F-43m GaAs(110) on Cmce Bi2TeO6(010)
functional: ML-r2SCAN+rVV10 with HSE06 band edges
valence band lineup (GaAs measured from Bi2TeO6): 2.2 eV

I4/mmm RbAgO(110) on Cmc21 Sr2Nb2O7(010)
functional: ML-r2SCAN+rVV10 with HSE06 band edges
valence band lineup (RbAgO measured from Sr2Nb2O7): 2.0 eV

CuCl (110) deposited on Ba2BiSbO6 (10-14)
functional: ML-r2SCAN+rVV10 with HSE06 band edges
valence band lineup (CuCl measured from Ba2BiSbO6): 0.7 eV

FeSe2 (010) deposited on Ag2BaSnSe4 (010)
functional: ML-r2SCAN+rVV10 with HSE06 band edges
valence band lineup (FeSe2 measured from Ag2BaSnSe4): -0.5 eV

CaF2 (110) deposited on TiPtSn (100)
functional: ML-r2SCAN+rVV10 with HSE06 band edges
valence band lineup (CaF2 measured from TiPtSn): -5.8 eV

Ca3WO6 (001) deposited on cubic GeTe (111)
functional: ML-r2SCAN+rVV10 with HSE06 band edges
valence band lineup (Ca3WO6 measured from GeTe): -4.0 eV

Mg2Sn (110) deposited on Sr2In2O5 (100)
functional: ML-r2SCAN+rVV10 with HSE06 band edges
valence band lineup (Mg2Sn measured from Sr2In2O5): 2.0 eV

ZrSe3 (001) deposited on WSe2 (0001)
functional: ML-r2SCAN+rVV10 with HSE06 band edges
valence band lineup (ZrSe3 measured from WSe2): -0.6 eV

Rb2HgO2 (001) deposited on FeSi (110)
functional: ML-r2SCAN+rVV10 with HSE06 band edges
valence band lineup (Rb2HgO2 measured from FeSi): 0.3 eV

Cu3PSe4 (110) deposited on Si (100)
functional: ML-r2SCAN+rVV10 with HSE06 band edges
valence band lineup (Cu3PSe4 measured from Si): 0.0 eV

R-3c Al2O3(0001) on R-3m NaScO2(10-14)
functional: ML-r2SCAN+rVV10 with HSE06 band edges
valence band lineup (Al2O3 measured from NaScO2): -0.8 eV

P-3m1 PtS2(0001) on Cm InGa3N4(010) [wurtzite (11-20)]
functional: ML-r2SCAN+rVV10 with HSE06 band edges
valence band lineup (PtS2 measured from InGa3N4): 0.1 eV

WS2 (0001) deposited on TlSbTe2 (10-14)
functional: ML-r2SCAN+rVV10 with HSE06 band edges
valence band lineup (WS2 measured from TlSbTe2): -0.9 eV

TlCl (110) deposited on Nd2O2S (01-11)
functional: ML-r2SCAN+rVV10 with HSE06 band edges
remark: 4f levels left out
valence band lineup (TlCl measured from Nd2O2S): -0.2 eV

BaTe3 (100) deposited on WSe2 (0001)
functional: ML-r2SCAN+rVV10 with HSE06 band edges
valence band lineup (BaTe3 measured from WSe2): -0.6 eV

WSe2 (0001) deposited on LaInO3 (110)
functional: ML-r2SCAN+rVV10 with HSE06 band edges
valence band lineup (WSe2 measured from LaInO3): 1.2 eV

LiF (100) deposited on BaSiN2 (010)
functional: ML-r2SCAN+rVV10 with HSE06 band edges
valence band lineup (LiF measured from BaSiN2): -6.4 eV

PbTe (100) deposited on LaTaO4 (100)
functional: ML-r2SCAN+rVV10 with HSE06 band edges
valence band lineup (PbTe measured from LaTaO4): 3.0 eV

PbS (100) deposited on monoclinic HfZrO4 (001) [ferroelectric hafnia (100)]
functional: ML-r2SCAN+rVV10 with HSE06 band edges
valence band lineup (PbS measured from HfZrO4): 3.2 eV

F-43m GaSb(110) on Pnma LaInO3(001)
functional: ML-r2SCAN+rVV10 with HSE06 band edges
valence band lineup (GaSb measured from LaInO3): 3.0 eV

Sr2Ge (010) deposited on Ba2MgWO6 (111)
functional: ML-r2SCAN+rVV10 with HSE06 band edges
valence band lineup (Sr2Ge measured from Ba2MgWO6): 4.1 eV

Sr2Ta2O7 (010) deposited on GaP (110)
functional: ML-r2SCAN+rVV10 with HSE06 band edges
valence band lineup (Sr2Ta2O7 measured from GaP): -3.5 eV

Ca2V2O7 (100) deposited on RuGe (100)
functional: ML-r2SCAN+rVV10 with HSE06 band edges
valence band lineup (Ca2V2O7 measured from RuGe): -3.6 eV

I4/mmm Ba2ZnN2(001) on P-4m2 Si3Ge(112) [diamond structure (110)]
functional: ML-r2SCAN+rVV10 with HSE06 band edges
valence band lineup (Ba2ZnN2 measured from Si3Ge): 0.0 eV

CaAgP (10-10) deposited on NaI (110), coincidence cell 2
functional: ML-r2SCAN+rVV10 with HSE06 band edges
valence band lineup (CaAgP measured from NaI): 3.4 eV

YAlO3 (100) deposited on WS2 (0001)
functional: ML-r2SCAN+rVV10 with HSE06 band edges
valence band lineup (YAlO3 measured from WS2): -2.3 eV

NaI (100) deposited on InSe (0001) [P6_3/mmc]
functional: ML-r2SCAN+rVV10 with HSE06 band edges
valence band lineup (NaI measured from InSe): -0.5 eV

Pnnm RuAs2(010) on R-3m Ba3Nb2O8(0001)
functional: ML-r2SCAN+rVV10 with HSE06 band edges
valence band lineup (RuAs2 measured from Ba3Nb2O8): 0.4 eV

ErNiSb (110) deposited on InGaAs2 (100) [zincblende (110)]
functional: ML-r2SCAN+rVV10 with HSE06 band edges
remark: 4f levels left out
valence band lineup (ErNiSb measured from InGaAs2): 0.5 eV

MgB9N (10-11) deposited on MgAl2C2 (10-11)
functional: ML-r2SCAN+rVV10 with HSE06 band edges
valence band lineup (MgB9N measured from MgAl2C2): -0.4 eV

C2/c SrAl4O7(110) on R-3 Y6WO12(10-11), fit 3
functional: ML-r2SCAN+rVV10 with HSE06 band edges
valence band lineup (SrAl4O7 measured from Y6WO12): -0.1 eV

BaO (100) deposited on MgSe (100)
functional: ML-r2SCAN+rVV10 with HSE06 band edges
valence band lineup (BaO measured from MgSe): -1.4 eV